Surrogate-model predictions

[ML-estimated r2SCAN] ZrO2 (P42/nmc), interstitial Au atom, q = -1, tetragonal: long-range migration barrier = 1.31 eV
[surrogate HSE06] diamond, H_i interstitial beside Pd at a C site: charge-conserving binding energy for Pd_C(-1) + H_i(0) → Pd_C–H_i(-1) = 2.51 eV
[ML-r2SCAN] Si (Fd-3m), Au_Si with a neighbouring V_Si, q = +1, diamond-cubic: migration barrier = 1.17 eV
[surrogate r2SCAN] bixbyite Sc2O3, Sb interstitial in the +1 charge state: migration barrier = 1.34 eV
[ML-estimated HSE06] monoclinic HfO2, complex of a Na atom occupying a Hf site and the Hf vacancy (remark: shallow levels aren't counted): -1/-3 transition level relative to the CBM (downward) = 3.81 eV
[surrogate HSE06] wurtzite GaN, complex of the Re-on-Ga substitution and the Cr_i defect at nearest-neighbour separation: binding energy, neutral complex from neutral partners = 1.65 eV
[ML-estimated HSE06] 3C-SiC, boron replacing a silicon atom next to a potassium interstitial: binding energy (positive if they attract) (B_Si(-1) + K_i(+1) → B_Si–K_i(0)) = 0.99 eV
[ML-estimated HSE06] alpha-quartz SiO2, Hf at a site normally held by Si immediately neighbouring Zn on the Si sublattice: binding energy (positive if they attract) (between neutral defects) = 1.03 eV
[ML-HSE06] β-Ga2O3, Ga-site Mo with an adjacent Ga vacancy in the -2 charge state: energy barrier for diffusion (excluding formation) = 2.72 eV
[estimated HSE06] zinc-blende CdTe, complex of substitutional C on the Te sublattice and Ti on the Cd site (remark: shallow levels aren't counted): depth of the -1/-2 level below the CBM = 0.04 eV
[ML-r2SCAN] wurtzite AlN, +3 state of Ru interstitial: migration energy = 2.55 eV
[ML-estimated HSE06] Ge (Fd-3m), interstitial Ta in the +2 charge state, diamond-cubic: migration barrier = 1.7 eV
[ML-HSE06] α-Al2O3, nearest-neighbor pair of Nb at an Al site and Ca in place of one Al atom (remark: shallow levels aren't counted): transition level above valence band (-2/-3) = 8.09 eV
[ML-predicted HSE06] rutile SnO2 (P42/mnm), Ta on the Sn sublattice in the first coordination shell of the Si_Sn substitutional defect: fixed-charge binding energy (q = +1) = 0.21 eV
[ML-predicted HSE06] HfZrO4 (Pc), sodium at a hafnium site paired with a Mn_i interstitial, an ordered alloy: binding energy associated with Na_Hf(-3) + Mn_i(+3) → Na_Hf–Mn_i(0) = 2.68 eV
[ML-predicted HSE06] B4 ZnO, Ag on the Zn sublattice paired with an extra Co atom between lattice sites at nearest-neighbour distance: neutral-state association energy = 2.3 eV
[ML-predicted r2SCAN] ZnSe, Sb atom at an interstitial site with charge +1, zinc-blende: hopping barrier for long-range diffusion = 0.68 eV
[ML-HSE06] La2O3 (P-3m1), 0 state of Pd interstitial, hexagonal: energy barrier for diffusion (excluding formation) = 0.6 eV
[surrogate HSE06] cubic InP (F-43m), Y_In-V_In pair (remark: shallow levels aren't counted): E(-1/-2) − E_VBM = 0.71 eV
[surrogate r2SCAN] TiSi2, Ba_Ti with a neighbouring V_Ti, C54: migration barrier = 3.93 eV
[ML-estimated HSE06] 2H-WSe2, substitutional C on the Se site as a nearest neighbour of one Li atom in an interstitial position: binding energy (positive if they attract) (C_Se(-1) + Li_i(+1) → C_Se–Li_i(0)) = 0.73 eV
[ML-HSE06] h-BN (P63/mmc), Be at a site normally held by B with one Ni atom in an interstitial position as its nearest neighbour: fixed-charge binding energy for Be_B(-1) + Ni_i(0) → Be_B–Ni_i(-1) = 0.6 eV
[ML-HSE06] rhombohedral LaAlO3, 1NN complex of an extra Fe atom between lattice sites with substitutional Sc on the Al site (remark: shallow levels aren't counted): transition level above valence band (+3/+2) = 1.42 eV
[surrogate HSE06] CuAu-type GaInAs₂, Si replacing In paired with vanadium in an interstitial position, atomically ordered alloy: E_bind ((Si_In–vanadiumᵢ)⁰ formed from Si_In⁺¹ + vanadiumᵢ⁺¹ + 2 e⁻, > 0 is attractive) = 0.02 eV
[estimated HSE06] zinc-blende GaSb, Ga_Sb-P_Sb pair (remark: shallow levels aren't counted): transition level above valence band (-1/-2) = 0.26 eV
[ML-estimated HSE06] cuprite Cu2O, one Li atom in place of a host Cu atom next to one Si atom in place of a host Cu atom: binding energy of the neutral pair = 0.13 eV
[estimated HSE06] crystalline InGaZnO4, with Ga and Zn ordered in rows, Sn on the Ga sublattice paired with Se on the O sublattice at nearest-neighbour distance: binding energy (positive if they attract) (Fermi level at the valence band's top) = -1.46 eV
[surrogate HSE06] zinc-blende GaAs, nearest-neighbor pair of interstitial nickel and lithium on the gallium site (remark: shallow levels aren't counted): ε(-1/-2) − E_V = 0.85 eV
[ML-predicted HSE06] molybdenite (MoS2) (P63/mmc), 1NN complex of Cl on the S sublattice with the O interstitial: energy lowering upon pairing, Cl_S(+1) + O_i(0) → Cl_S–O_i(+1) = 0.17 eV
[ML-predicted HSE06] β-Si3N4, complex of a Be atom at an interstitial site and a Cr_i interstitial: charge-conserving binding energy for Be_i(+2) + Cr_i(+2) → Be_i–Cr_i(+4) = -1.84 eV
[estimated r2SCAN] Si2N2O (Cmc21), N-site Se with an adjacent N vacancy, q = +2, orthorhombic: rate-limiting migration barrier = 4.44 eV
[ML-estimated HSE06] c-In2O3, first-neighbour pair formed by one Re atom in place of a host In atom and one Y atom in place of a host In atom (remark: shallow levels aren't counted): charge transition level (+2/+1) below the conduction band minimum = 0.33 eV